Values estimated by a neural network for known or invented materials (not simulated directly):

Calculations on trigonal LiAgPuCl₆ [P3̄1c] with ML-r²SCAN+U yield a bulk modulus K of 24 GPa.
With ML-HSE06 + SOC, we obtain for the InₓAl₁₋ₓP (x = 0.0625)–Al₀.₀₆₂₅Ga₀.₉₃₇₅As₀.₅₆₂₅P₀.₄₃₇₅ heterointerface on a (001) In₀.₁₂₅Ga₀.₈₇₅As substrate (remark: this method failed a lab check) an Ev(first layer) - Ev(second layer) of -0.7 eV.